- glassy Si0.96Na0.04OxNy (N/(N+O) = 0.5): ML-r2SCAN (remark: a learned potential made the glass) static dielectric constant 6.35
- glassy Al0.47In0.29Si0.24O1.62: ML-r2SCAN (remark: a learned potential made the glass) static dielectric constant 9.2
- glassy Ta0.4P0.34La0.26OxNy (N/(N+O) = 0.1): ML-r2SCAN (remark: a learned potential made the glass) static dielectric constant 14.5
- glassy Fe9H30Sc61 (density 2.025 g/cm³): ML-r2SCAN (remark: a learned potential made the glass) static dielectric constant 14.9
- glassy Nb0.8Al0.2O2.3: ML-r2SCAN (remark: a learned potential made the glass) static dielectric constant 18.7
- glassy Zr0.73Lu0.27O1.865: ML-r2SCAN (remark: a learned potential made the glass) static dielectric constant 21.4
- glassy Sc0.72B0.28OxNy (N/(N+O) = 0.11): ML-r2SCAN (remark: a learned potential made the glass) static dielectric constant 15.8
- glassy C24Co57H19 (density 2.222 g/cm³): ML-r2SCAN (remark: a learned potential made the glass) static dielectric constant 14.2